Machine-learning estimates, not calculations

Task: estimate the estimated r2SCAN+rVV10 result for Ta₂Se₃(101̄) on top of TiB(001).
Answer: work of separation (WoS) 1.6 J/m^2

Task: estimate the estimated r2SCAN+rVV10 result for NdCd(111) on top of Hf(0001).
Answer: work of separation (WoS) 2.67 J/m^2

Task: estimate the estimated r2SCAN+rVV10 result for TiSi₂(010) [Cmcm] on top of Cr₃Si(100).
Answer: work of separation (WoS) 3.91 J/m^2

Task: estimate the estimated r2SCAN+rVV10 result for ThRh₃(100) on top of ScGe₂(010).
Answer: work of separation (WoS) 4.39 J/m^2